Values estimated by a neural network for known or invented materials:

- Zn$_{0.4375}$Cd$_{0.5625}$Se/In$_{0.3125}$Ga$_{0.6875}$As heterostructure grown on Zn$_{0.5}$Cd$_{0.5}$Se(001): ML-HSE06 + SOC (remark: this method failed a lab check) E$_c$(In$_{0.3125}$Ga$_{0.6875}$As) - E$_c$(Zn$_{0.4375}$Cd$_{0.5625}$Se) -0.16 eV
- Ca(HSO$_4$)$_2$(101) [P$\bar{1}$, triclinic]: ML-r2SCAN+rVV10 ionization potential (IP) 7.98 eV
- PbZrO$_3$ (011) on a KAgO (101) substrate: ML-r2SCAN+rVV10 with HSE06 band edges E$_v$(PbZrO$_3$) - E$_v$(KAgO) -0.30 eV
- HfTi2Al3CrRe [I4/mmm], (101) surface: ML-r2SCAN WF 4.00 eV
- amorphous Ge37P42Sb21: ML-r2SCAN+rVV10 (remark: a learned potential made the glass) formation energy relative to the pure elements 0.13 eV atom⁻¹
- Rb$_2$PaF$_7$(10$\bar{1}$) [C2/c, monoclinic], from the bulk band edges: ML-HSE06 ionization potential (IP) 9.39 eV
- AlP (110) on a ZnCr$_2$O$_4$ (110) substrate, fit 2: ML-r2SCAN+rVV10 with HSE06 band edges E$_v$(AlP) - E$_v$(ZnCr$_2$O$_4$) 1.31 eV
- amorphous Ga19In6Te75: ML-r2SCAN+rVV10 (remark: a learned potential made the glass) ρ 5.53 g/cc
- CuSi$_{26}$C$_{27}$(100) [F$\bar{4}$3m, cubic], from the bulk band edges: ML-r2SCAN ionization potential (IP) 5.52 eV
- AsON [I212121], (010) surface: ML-r2SCAN ionization potential (IP) 7.78 eV
- KSrCaLaTe$_4$ [P2/m, monoclinic], neutral vacancy on the tellurium sublattice (VTe), μ_Te at the Te-rich limit: ML-r2SCAN+rVV10 E$_f$ 4.44 eV
- GaP$_{0.1875}$Sb$_{0.8125}$/AlAs$_{0.3125}$Sb$_{0.6875}$ heterostructure grown on GaP(001): ML-HSE06 + SOC (remark: this method failed a lab check) E$_c$(AlAs$_{0.3125}$Sb$_{0.6875}$) - E$_c$(GaP$_{0.1875}$Sb$_{0.8125}$) -0.30 eV
- Mg$_8$InSn$_7$O$_{24}$ [P$\bar{1}$, triclinic]: ML-r2SCANh ΔE$_f$ -2.23 eV atom⁻¹
- Rb$_3$Ag$_2$Br$_7$ [I4/mmm, tetragonal]: ML-HSE06 predicted bandgap energy 0.00 eV
- BH4HCO2 [Pc]: ML-r2SCAN+rVV10 shear modulus 7.5 GPa
- Na$_3$Zr$_3$Sc$_{35}$C$_7$S$_{22}$ [P4/mmm, tetragonal]: ML-r2SCAN ω$_p$ 2.37 eV